Approximate values from a learned model for real and hypothetical materials (not calculations).

With ML-r2SCAN+rVV10, we obtain for Y2Pd2O7 (Fd-3m) a mh* of 2.20 m_0.
With ML-r2SCAN+rVV10, we obtain for GaTiO2(AsO4) (P-1) a mh* of 5.3 m_0.
With ML-r2SCAN+rVV10, we obtain for SrLaAlS4 (P21/m) a mh* of 0.74 m_0.
Calculations on NaSrBiF6 (Fd-3m) with ML-r2SCAN meta-GGA yield a mh* of 4.7 m_0.
Calculations on K9B23Rh2O42 (P-1) with ML-r2SCAN meta-GGA yield a mh* of 23.8 m_0.
Calculations on Cs2CdGe4 (Fddd) with ML-r2SCAN meta-GGA yield a mh* of 1.04 m_0.
Calculations on AgCrGe2O6 (C2/c) with ML-r2SCAN+U yield a mh* of 8.3 m_0.
With ML-r2SCAN meta-GGA, we obtain for Li3In3HfS8 (R-3m) a mh* of 0.95 m_0.
With ML-r2SCAN+rVV10, we obtain for GeS2 (C2/c) a mh* of 1.54 m_0.
With ML-r2SCAN+rVV10, we obtain for CsCrGeAuSe5 (P4/mbm) a mh* of 1.87 m_0.
With ML-r2SCAN+rVV10, we obtain for H5Sb3O10 (P-1) a mh* of 9.2 m_0.
With ML-r2SCAN+rVV10, we obtain for Tl4NpO4 (C2/m) a mh* of 3.9 m_0.
With ML-r2SCAN, averaged at 300 K, over all directions, we obtain for SrCaI2O (P21/c) an average effective mass of holes of 3.02 m_0.
Calculations on Sr3SnMoPdO8 (P21/c) with ML-r2SCAN meta-GGA yield a mh* of 2.37 m_0.
Calculations on Mg6Ti2O9 (C2/m) with ML-r2SCAN+U yield a mh* of 8.8 m_0.
Calculations on Zn6In6Te10S5 (R3m) with ML-r2SCAN+rVV10 yield a mh* of 0.59 m_0.